Machine-learning estimates, not calculations

Within ML-predicted HSE, a C–Ga defect pair (C_{i}–Ga_{Si}) in alpha-quartz silica is found to have a binding energy (positive if they attract) (Ga_Si(-1) + C_i(0) → Ga_Si–C_i(-1)) of 0.46 eV.
A Sc–La defect pair (Sc_{In}–La_{In}) in bixbyite indium oxide was studied in ML-estimated HSE, where its binding energy (positive if they attract) (La_In(+1) + Sc_In(0) → La_In–Sc_In(+1)) equals 0.26 eV.
Ta on Cd's site next to a vacancy of Te in zinc-blende CdTe (F-43m) was studied in surrogate HSE, where its binding energy (positive if they attract) (Ta_Cd(+1) + v_Te(+2) → Ta_Cd–v_Te(+3)) equals -0.63 eV.
Within ML-predicted HSE, Lu on Hf's site next to Sr on Hf's site in HfO2 (Pca21) is found to have a binding energy (positive if they attract) (Lu_Hf(-1) + Sr_Hf(0) → Lu_Hf–Sr_Hf(-1)) of 0.22 eV.